A fitted model's guesses for materials that may not exist (not first-principles results)

When amorphous Si74Sr26 oxide is calculated with an ML model of a learned potential, the density (d) is 2.86 g/cm^3.
When Zn8RaBa3Sb2As6 (Pnma) is calculated with ML-r²SCAN, the formation energy is -0.75 eV atom⁻¹.
When Ba3Ca2Zr2Ag2Ru4 (P4bm) is calculated with ML-r²SCAN, the plasma frequency is 2.56 eV.
We ran ML-r²SCAN+rVV10 on B-terminated NbB2 (0001) covered by Pt3Sn (111) (remark: this method failed a lab check) and found that its work of separation W_sep is 2.97 J m-2.
We ran ML-r²SCAN+rVV10 with HSE06 band edges on Y(0001) on ScPO4(100) (zircon structure) and found that its ΦBn is 1.37 eV.
We ran ML-HSE06 on ordered SnSe0.6S0.4 (Cm) and found that its estimated bandgap energy is 0.56 eV.
When the scandium lanthanum oxide Sc4La2O (P6_3/mmc) is calculated with ML-r²SCAN+rVV10, the estimated bandgap energy is 0.00 eV.
We ran ML-r²SCAN+rVV10 on Na3Ca3Sn6Ge7 (R-3m) and found that its bulk elastic modulus is 41.4 GPa.
When BaB2O4 (11-20) covered by Mo (110) is calculated with ML-r²SCAN+rVV10 with HSE06 band edges (remark: this method failed a lab check), the ΦBn is 2.01 eV.
We ran an ML model of a learned potential on amorphous As81V19 oxide and found that its density (d) is 3.60 g/cm^3.
We ran ML-r²SCAN+rVV10 with HSE06 band edges on SrMoO4 (001) covered by Li (110) and found that its ΦBn is 0.44 eV.
We ran ML-r²SCAN+rVV10 on In0.97Sn0.03O1.52 glass (remark: a learned potential made the glass) and found that its formation energy is -1.77 eV atom⁻¹.
We ran ML-r²SCAN on the (110) face of Sc-Mn-Fe-Pd compound Sc6MnFe2Pd15 (P4/mmm) and found that its work function Φ is 4.13 eV.
We ran ML-r²SCAN on Ti3W13 (Pm-3m) and found that its estimated bandgap energy is 0.00 eV.
We ran ML-r²SCAN+rVV10 on C6H10Cl2Cu2N2O2 (C2/c) and found that its electron effective mass is 4.0 m0.
We ran ML-r²SCAN on Rb2Li3Lu3Co4Se10 (P-1) and found that its high-frequency dielectric constant is 6.90.
We ran ML-r²SCAN on Er5Si3 on AlN(0001) and found that its interfacial energy per unit area (γ_int) is 1.53 J m-2.
We ran ML-r²SCAN+rVV10 on monolayer WSSe (Se side down) contacted by Zn (10-10) and found that its unrelaxed work of adhesion is 0.40 J m-2.
When amorphous Zr0.8Be0.2O1.1N0.47 on GaN is calculated with ML-r²SCAN with hybrid band edges (remark: a learned potential made the glass; this method failed a lab check), the conduction-band offset ΔEc (Zr0.8Be0.2O1.1N0.47 relative to GaN) is 0.72 eV.
We ran ML-r²SCAN on the Ti-W compound Ti2W3 (P4/mmm) and found that its plasma frequency is 5.48 eV.
We ran ML-HSE06 + SOC on the AlAs0.375P0.625/In0.25Al0.375Ga0.375P heterojunction on a (001) GaP substrate (remark: this method failed a lab check) and found that its Ec(In0.25Al0.375Ga0.375P) - Ec(AlAs0.375P0.625) is 0.28 eV.
When InTlY2La4S12 (P1) (at T = 300 K) is calculated with ML-r²SCAN, the isotopically pure κph is 1.18 W/m·K.
We ran ML-r²SCAN on the vanadium ruthenium nitride V2RuN (P6_3/mmc) and found that its electrical resistivity at 300 K is 25.0 μΩ·cm.
We ran ML-r²SCAN on an Y/Ga2AsP (110) stack and found that its interfacial energy per unit area (γ_int) is -3.38 J m-2.
When Ge0.12Sb0.16Te0.48Se0.24 glass is calculated with ML-r²SCAN+rVV10 (remark: a learned potential made the glass), the formation energy is -0.03 eV atom⁻¹.
We ran ML-r²SCAN on KTeF6 (R-3m) (at T = 300 K) and found that its isotopically pure κph is 0.69 W/m·K.
When a t-HfO2 (001)/NiO (100) stack is calculated with ML-r²SCAN+rVV10 (remark: this method failed a lab check), the work of separation W_sep is 1.40 J m-2.
When Al-terminated LiAlO2 (101) covered by La (001) is calculated with ML-r²SCAN+rVV10 (remark: this method failed a lab check), the work of separation W_sep is 2.06 J m-2.
We ran ML-r²SCAN+rVV10 on the (110) face of GeAs2O5 (C2/c) and found that its valence band maximum below the vacuum level is 6.58 eV.
When substitutional Al on the Zn site (AlZn) in GeZnSe2 (Pna2_1) is calculated with ML-r²SCAN+rVV10 with HSE06 band edges (remark: further charges may be stable), the charge-state transition level (0/+) referenced to the VBM is 1.59 eV.
We ran ML-HSE06 on Sn16O31Se (Fmm2) and found that its high-frequency dielectric constant is 4.20.
We ran ML-r²SCAN on a-HfSiO4 with a crystalline TaAlC2 overlayer, with 4.5 O/nm² at the interface (remark: a learned potential made the glass; this method failed a lab check) and found that its effective metal work function is 4.05 eV.